At the ML-r²SCAN+rVV10 level, glassy Se-As-S (35 at.% As and 14 at.% S, balance Se) (remark: a learned potential made the glass) shows a tensile modulus of 14.4 GPa.

According to ML-HSE06+SOC, the In0.9375Al0.0625As/AlAs0.375Sb0.625 heterojunction on InAs(110) (remark: this method failed a lab check) has a conduction band offset ΔE_c (positive if lower in In0.9375Al0.0625As) of 1.20 eV.

At the ML-r²SCAN with HSE06's shift level, glassy S-Se-Sb (31 at.% Se and 28 at.% Sb, balance S) (remark: a learned potential made the glass; this method failed a lab check) shows an estimated Tauc band gap of 1.42 eV.

According to ML-r²SCAN, Cs6ScBI6Br4Cl2 [C2/m] has a conduction-band effective mass of 8.9 m0.

At the ML-GGA-PBEsol level, the (001) surface of YNb2Ru2 [I4/mmm] shows an electron work function of 3.21 eV.

At the ML-r²SCAN level, LiHf5Ti2In9Cu [I4mm] shows a plasma frequency of 3.05 eV.

According to ML-r²SCAN, glassy silicon aluminum titanium oxide (Si0.35Al0.33Ti0.32O1.835) (remark: a learned potential made the glass) has an energy of formation per atom of -3.02 eV per atom.

At the ML-GW (G0W0@HSE06) level, Ca4Mg3Ga2Te9S [Cm] shows an estimated bandgap of 2.12 eV.

According to ML-r²SCAN+U and HSE06, Cu2OCl2 [Fddd] has an ε_∞ of 3.84.

At the ML-HSE level, Sn on Mg's site in Mg3Cu2Ag4Sn3Se12 [I-4] (remark: further charges may be stable) shows an ε(0/+) − E_v of 0.78 eV.

At the ML model of a learned potential level, glassy silicon magnesium yttrium oxide (Si0.63Mg0.22Y0.15O1.705) shows a mass density ρ_m of 2.86 g/cm^3.

According to ML-HSE, the (001) surface plane of SiAsP [P2_1] (from the bulk band edges) has an ionisation energy of 5.66 eV.

At the ML-RPBE level, the (001) surface plane of La5Te7 [C2/m] shows an E_ads(H) from RPBE of -0.21 eV.

At the ML-r²SCAN level, BrBiV2 [Cmcm] shows an unscreened plasma frequency ω_p from the r²SCAN functional of 1.90 eV.

At the ML-HSE level, Ba2Ca4YbAs3Ir2 [P-6m2] shows an estimated bandgap of 0.12 eV.

According to ML-r²SCAN, a dilute Sc dopant in α-Cr has an E_sol relative to the pure solute element of 1.50 eV.